| Crystal | Theory | Remark | Result |
|---|---|---|---|
| amorphous Ta0.8Sc0.2O2.3 on SiGe3 | ML-r2SCAN with hybrid band edges | a learned potential made the glass; this method failed a lab check | conduction band offset (CBO, Ta0.8Sc0.2O2.3 minus SiGe3) 1.44 eV |
| Ti0.8Hf0.2O1.45N0.36/SiGe | ML-r2SCAN with hybrid band edges | a learned potential made the glass; this method failed a lab check | conduction band offset (CBO, Ti0.8Hf0.2O1.45N0.36 minus SiGe) 0.33 eV |
| amorphous Si2Ta2O9 on GaAs | ML-r2SCAN with hybrid band edges | a learned potential made the glass; this method failed a lab check | conduction band offset (CBO, Si2Ta2O9 minus GaAs) 1.63 eV |
| amorphous P0.7Y0.3O1.6N0.4 on InAlAs2 | ML-r2SCAN with hybrid band edges | a learned potential made the glass; this method failed a lab check | conduction band offset (CBO, P0.7Y0.3O1.6N0.4 minus InAlAs2) 3.11 eV |
| NdLaO3/Si | ML-r2SCAN with hybrid band edges | a learned potential made the glass; this method failed a lab check; 4f levels left out | conduction band offset (CBO, NdLaO3 minus Si) 1.69 eV |
| amorphous Sc0.6Zr0.4O1.7 on 4H-SiC | ML-r2SCAN with hybrid band edges | a learned potential made the glass; this method failed a lab check | conduction band offset (CBO, Sc0.6Zr0.4O1.7 minus 4H-SiC) 0.46 eV |
| Zr0.6Si0.4O2/Ge | ML-r2SCAN with hybrid band edges | a learned potential made the glass; this method failed a lab check | conduction band offset (CBO, Zr0.6Si0.4O2 minus Ge) 2.81 eV |
| Ta0.9Be0.1O2.35/4H-SiC | ML-r2SCAN with hybrid band edges | a learned potential made the glass; this method failed a lab check | conduction band offset (CBO, Ta0.9Be0.1O2.35 minus 4H-SiC) 0.35 eV |
| Ga2Ti2O7/1L-WSe2 | ML-r2SCAN with hybrid band edges | a learned potential made the glass; this method failed a lab check | conduction band offset (CBO, Ga2Ti2O7 minus WSe2) 0.15 eV |
| P0.7Ba0.3O2.05/1L-MoTe2 | ML-r2SCAN with hybrid band edges | a learned potential made the glass; this method failed a lab check | conduction band offset (CBO, P0.7Ba0.3O2.05 minus MoTe2) 2.75 eV |
| Dy0.7Ba0.3O1.35/Si | ML-r2SCAN with hybrid band edges | a learned potential made the glass; this method failed a lab check; 4f levels left out | conduction band offset (CBO, Dy0.7Ba0.3O1.35 minus Si) 1.30 eV |
| amorphous Hf0.8Ba0.2O1.8 on GaN | ML-r2SCAN with hybrid band edges | a learned potential made the glass; this method failed a lab check | conduction band offset (CBO, Hf0.8Ba0.2O1.8 minus GaN) 1.99 eV |
| amorphous In0.5Y0.5O1.29N0.14 on 4H-SiC | ML-r2SCAN with hybrid band edges | a learned potential made the glass; this method failed a lab check | conduction band offset (CBO, In0.5Y0.5O1.29N0.14 minus 4H-SiC) -1.56 eV |
| Si0.8La0.2O1.9/GaN | ML-r2SCAN with hybrid band edges | a learned potential made the glass; this method failed a lab check | conduction band offset (CBO, Si0.8La0.2O1.9 minus GaN) 3.59 eV |
| amorphous Nb0.7Si0.3O2.35 on 3C-SiC | ML-r2SCAN with hybrid band edges | a learned potential made the glass; this method failed a lab check | conduction band offset (CBO, Nb0.7Si0.3O2.35 minus 3C-SiC) 0.98 eV |
| Ge2Ta2O9/GaN | ML-r2SCAN with hybrid band edges | a learned potential made the glass; this method failed a lab check | conduction band offset (CBO, Ge2Ta2O9 minus GaN) 1.50 eV |
| amorphous Sn0.7Ta0.3O2.15 on monolayer MoS2 | ML-r2SCAN with hybrid band edges | a learned potential made the glass; this method failed a lab check | conduction band offset (CBO, Sn0.7Ta0.3O2.15 minus MoS2) -0.45 eV |
| Sn0.8Ta0.2O2.1/4H-SiC | ML-r2SCAN with hybrid band edges | a learned potential made the glass; this method failed a lab check | conduction band offset (CBO, Sn0.8Ta0.2O2.1 minus 4H-SiC) -1.39 eV |
| amorphous Ge0.9P0.1O2.05 on 4H-SiC | ML-r2SCAN with hybrid band edges | a learned potential made the glass; this method failed a lab check | conduction band offset (CBO, Ge0.9P0.1O2.05 minus 4H-SiC) 0.49 eV |
| Si0.6Ca0.4O1.6/Si | ML-r2SCAN with hybrid band edges | a learned potential made the glass; this method failed a lab check | conduction band offset (CBO, Si0.6Ca0.4O1.6 minus Si) 2.28 eV |
| La0.6Ta0.4O1.9/4H-SiC | ML-r2SCAN with hybrid band edges | a learned potential made the glass; this method failed a lab check | conduction band offset (CBO, La0.6Ta0.4O1.9 minus 4H-SiC) 0.41 eV |
| Sr0.6Ta0.4O1.6/1L-WS2 | ML-r2SCAN with hybrid band edges | a learned potential made the glass; this method failed a lab check | conduction band offset (CBO, Sr0.6Ta0.4O1.6 minus WS2) 3.11 eV |
| amorphous Al0.7Hf0.3O1.65 on InAs | ML-r2SCAN with hybrid band edges | a learned potential made the glass; this method failed a lab check | conduction band offset (CBO, Al0.7Hf0.3O1.65 minus InAs) 3.67 eV |
| Y0.7Si0.3O1.65/1L-WS2 | ML-r2SCAN with hybrid band edges | a learned potential made the glass; this method failed a lab check | conduction band offset (CBO, Y0.7Si0.3O1.65 minus WS2) 2.94 eV |